Within ML-r²SCAN, intermetallic Ni$_{15}$In$_{4}$Al (space group P4/mmm, no. 123) is found to have a unscreened plasma energy of free electrons of 3.83 eV. Cd(SH)F (space group P2$_{1}$2$_{1}$2$_{1}$, no. 19) was studied in ML-r²SCAN shifted to the HSE06 gap, where its onset of direct absorption at 10 per μm equals 4.41 eV. intermetallic TiRhZn$_{6}$ (space group P-6m2, no. 187) was studied in ML-r²SCAN, where its resistivity times mean free path along best axis equals 15.5 ×10⁻¹⁶ Ω m². Within ML-r²SCAN, MgSeO$_{4}$ (magnesium selenate) (space group Pnma, no. 62) is found to have a Poisson ratio of 0.238. Sb$_{2}$Si$_{2}$O$_{7}$ (space group Pnnm, no. 58) was studied in ML-r²SCAN shifted to the HSE06 gap, where its birefringence at long wavelengths equals 0.087. Within ML-r²SCAN, the titanium palladium gallium phosphide Ti$_{6}$PdGaP$_{2}$ (space group Fm-3m, no. 225) is found to have a states at the Fermi level of 0.643 per eV per atom. Within ML-r²SCAN, the rubidium aluminum silicide RbAlSi (space group P6$_{3}$/mmc, no. 194) (at 300 K) is found to have a heat capacity weighted anharmonic linewidth percent of frequency of 1.30. A substitutional cobalt impurity at the hafnium site in HfMo$_{2}$O$_{8}$ (hafnium molybdate) (space group C2/c, no. 15) (in the growth that favours it most) was studied in ML-r²SCAN with HSE06 band edges (remark: further charges may be stable), where its formation energy with Fermi level at valence band top (charge 0) equals 3.63 eV.